Predictions of a model fitted to DFT.

We ran ML-r2SCAN+rVV10 on non-crystalline Nb₁₅Si₆₂C₁₁N₁₂ (at.%, density 2.131 g/cm³) (remark: a learned potential made the glass) and found that its formation energy is 0.0 eV/atom.

We ran ML-r2SCAN meta-GGA on the (110) surface of Mg3Au4 (Immm) and found that its surface energy is 0.9 J/m2.